# Properties predicted by machine learning for possibly hypothetical materials

## SrCuNpSe$_{3}$ [P2$_{1}$/m, #11]
ML-HSE06 results
estimated E$_{gap}$: 1.12 eV

## MgCdGe$_{2}$P$_{4}$ [I$\bar{4}$, #82]
an ML model of an optimally tuned hybrid with spin-orbit coupling results
estimated E$_{gap}$: 2.12 eV

## AgInSiSe$_{4}$ [I$\bar{4}$, #82]
ML-G0W0 with spin-orbit coupling results
estimated E$_{gap}$: 2.43 eV

## RbBTe [P6$_{3}$/mmc, #194]
ML-HSE06 results
estimated E$_{gap}$: 1.98 eV

## PdAs2S4 [Pca21]
ML-DD-r²SCANH with spin-orbit coupling results
estimated E$_{gap}$: 1.71 eV

## Cd$_{3}$SrO$_{4}$ [I$\bar{4}$2m, #121]
ML-HSE06 results
estimated E$_{gap}$: 1.64 eV

## LiBe$_{2}$AlS$_{4}$ [Pmn2$_{1}$, #31]
ML-DD-RSH-CAM with spin-orbit coupling results
estimated E$_{gap}$: 5.60 eV

## CaSb2S2F4 [I4/mmm]
ML-HSE06 results
estimated E$_{gap}$: 1.59 eV

## Y$_{6}$PdCl$_{10}$ [P$\bar{1}$, #2]
ML-GW (G₀W₀@r²SCAN) results
estimated E$_{gap}$: 1.36 eV

## CuZnNiTeO6 [P212121]
ML-HSE06 results
estimated E$_{gap}$: 3.20 eV

## Sn$_{2}$OIF [Ccc2, #37]
ML-GW (G₀W₀@r²SCAN) results
estimated E$_{gap}$: 3.13 eV

## triclinic NaCo₂(SO₃)₂(OH)·H₂O [P1̄]
ML-HSE06 results
estimated E$_{gap}$: 4.58 eV

## In11B12Ti2P23 [P3m1]
ML-HSE06 results
estimated E$_{gap}$: 0.15 eV

## Pu$_{14}$H$_{18}$O$_{6}$ [P$\bar{1}$, #2]
ML-HSE06 results
estimated E$_{gap}$: 0.08 eV

## Sc$_{2}$BeSe$_{4}$ [Cmcm, #63]
ML-G0W0 with spin-orbit coupling results
estimated E$_{gap}$: 1.75 eV

## FLiBe [Cmcm, #63]
ML-HSE06 results
estimated E$_{gap}$: 10.45 eV

## CdSn$_{4}$Se$_{5}$ [R3m, #160]
ML-HSE06 results
estimated E$_{gap}$: 0.48 eV

## Ba$_{3}$Er$_{2}$O$_{5}$At$_{2}$ [I4/mmm, #139]
ML-HSE06 results
remark: 4f levels left out
estimated E$_{gap}$: 4.27 eV

## Ca3Al6Cr14Ge8 [Cm]
ML-HSE06 results
estimated E$_{gap}$: 0.00 eV

## NiPa(PO4)2 [C2/m]
ML-HSE06 results
estimated E$_{gap}$: 2.87 eV

## CPo$_{2}$O$_{6}$ [Aea2, #41]
ML-HSE06 results
estimated E$_{gap}$: 3.52 eV

## RaMoS$_{3}$ [P4/mmm, #123]
ML-HSE06 results
estimated E$_{gap}$: 0.00 eV

## Cu2InPtSe4 [P-1]
ML-HSEsol results
estimated E$_{gap}$: 0.00 eV

## HgTiMoO$_{6}$ [Pbcn, #60]
ML-HSE06 results
estimated E$_{gap}$: 3.45 eV

## BiHf22O44(PO4) [C2]
ML-HSE06 results
estimated E$_{gap}$: 4.32 eV

## Ga$_{7}$Sn$_{8}$WI$_{40}$ [P$\bar{1}$, #2]
ML-HSE06 results
estimated E$_{gap}$: 1.66 eV

## Mg$_{2}$ZnO$_{3}$ [P$\bar{3}$m1, #164]
ML-HSEsol results
estimated E$_{gap}$: 5.06 eV

## triclinic Li₂Pb₂CuB₄O₁₀ [P1̄]
ML-HSE06 results
estimated E$_{gap}$: 3.95 eV

## Cu2Zn2O3 [C2]
ML-HSE06 results
estimated E$_{gap}$: 1.62 eV

## Ba$_{3}$Al$_{10}$GeO$_{20}$ [C2/m, #12]
ML-HSE06 results
estimated E$_{gap}$: 6.10 eV

## CuNbTeBe [P$\bar{1}$, #2]
ML-HSE06+D3 results
estimated E$_{gap}$: 0.00 eV

## PtGe3O8 [P3121]
ML-HSE06 results
estimated E$_{gap}$: 4.04 eV